A fitted model's guesses for real and hypothetical materials:

When Fr diffusion via vacancies in Ca₂Fr₃Cl₇ [I4/mmm] (ion charge: 2, path: the easiest) is calculated with ML-r2SCAN+rVV10 on a learned potential's paths, the diffusion energy barrier is 0.68 eV.
We ran ML-r2SCAN+rVV10 on GeAsTeSe glass (atomic ratio Ge:As:Te:Se = 16:15:27:42) (remark: a learned potential made the glass) and found that its Young's modulus E is 16.4 GPa.
When the (111) surface of CsNaMoO₄·2H₂O [P2₁2₁2₁] is calculated with ML-r2SCAN, the specific surface energy is 0.25 J/m².
When Si₂₁.₆Ti₉.₅B₂.₇O₆₆.₂ glass is calculated with ML-r2SCAN+rVV10 (remark: a learned potential made the glass), the Young's modulus E is 60 GPa.
When the (20-1) surface of RhIn₄Al₂ [C2/m] is calculated with ML-r2SCAN, the specific surface energy is 0.65 J/m².
When SiTeSe glass (atomic ratio Si:Te:Se = 43:10:47) is calculated with ML-r2SCAN+D3 (remark: a learned potential made the glass), the energy of formation (E_form) is -0.26 eV atom⁻¹.
When Y₅As₂O₁₂ [Pmn2₁] is calculated with ML-HSE06, the electronic part of the relative permittivity (εel) is 3.76.
We ran ML-r2SCAN on RhPd₂Ni₂Zn₄ [C2/m] and found that its plasma energy is 4.59 eV.
When GaSnTeSe glass (atomic ratio Ga:Sn:Te:Se = 32:7:30:31) is calculated with ML-r2SCAN+D3 (remark: a learned potential made the glass), the predicted gap without tail states is 1.46 eV.
When MgLiP [F-43m] is calculated with ML-rev-vdW-DF2, the ΔHf is -0.78 eV atom⁻¹.
When orthorhombic GeS(001) on a tetragonal LuPO₄(100) substrate is calculated with ML-r2SCAN+rVV10 with HSE06 band edges, the valence band step from LuPO₄ to GeS is 3.63 eV.
When amorphous SiO2/HfO2 with an oxide layer of 75% Tl and 25% Zr is calculated with ML-r2SCAN (remark: a learned potential made the glass; this method failed a lab check; the HfO2 is largely crystalline), the Vt shift is -0.977 V.
We ran ML-r2SCAN on Ir₂GeB [Pmmn] and found that its predicted bandgap energy is 0.00 eV.
We ran ML-r2SCAN with HSE06 band edges on N on Si's site in Zn2SnSiP4 [I-4] (in the growth that favours it most) (remark: further charges may be stable) and found that its defect formation energy with EF halfway between the VBM and CBM is 3.40 eV.
When the (001) surface of KPtGa [P4/nmm] is calculated with ML-RPBE, the N₂ adsorption energy using the revised PBE functional of Hammer, Hansen and Nørskov is 1.38 eV.
We ran ML-r2SCAN on Na₃Mg₆AlP₆O₂₄ [R-3c] and found that its shear modulus is 68 GPa.
When Al₄C₃ [R-3m] (at T = 300 K) is calculated with ML-r2SCAN, the phonon thermal conductivity of the isotopically pure crystal is 29.9 W/m-K.
We ran ML-r2SCAN on MoCu₂LuS₆ [C2/m] and found that its ΔHf is -0.84 eV atom⁻¹.
We ran ML-r2SCAN+rVV10 on RhSe₂H [R3m] and found that its predicted bandgap energy is 0.97 eV.
When Al₄InSb₄As [R3m] is calculated with ML-r2SCAN+rVV10, the shear modulus is 31.8 GPa.
We ran ML-HSE06 on TlRhGeS4 [R-3] and found that its electronic part of the relative permittivity (εel) is 7.74.
We ran ML-HSE06 on Sn₄Sc₇Cd₄CrAs₁₆ [I-4] and found that its predicted bandgap energy is 0.25 eV.
We ran ML-r2SCAN on Sn₃Ca₄O₁₀ [I4/mmm] and found that its mean linear CTE at 300 K is 9.4 10⁻⁶/K.
When SrBa₂B₆O₁₂ [R-3c] (at T = 300 K) is calculated with ML-r2SCAN, the phonon thermal conductivity of the isotopically pure crystal is 1.28 W/m-K.